Ti4NbIn3 in I4/mmm, tetragonal by ML-r2SCAN => predicted bandgap energy 0.0 eV
RuSb in P63/mmc, hexagonal by ML-r²SCAN+rVV10 => predicted bandgap energy 0.0 eV
Mg6Cd7Te3Pb2S12 in Cmc21, orthorhombic by ML-r²SCAN+rVV10 => predicted bandgap energy 1.7 eV
Rb3GdIn2AgH7Cl2 in C2/m by ML-r²SCAN+rVV10 => predicted bandgap energy 1.9 eV
PbAs2Te4 in P21/m, monoclinic by ML-r²SCAN+rVV10 => predicted bandgap energy 0.5 eV
Ru2SGa3 in F-43m by ML-r2SCAN => predicted bandgap energy 0.0 eV
Be3Zn2NiTe6 in P42/mmc, tetragonal by ML-r2SCAN => predicted bandgap energy 0.4 eV
ZnRhAs2 in Pnma by ML-r2SCAN => predicted bandgap energy 0.0 eV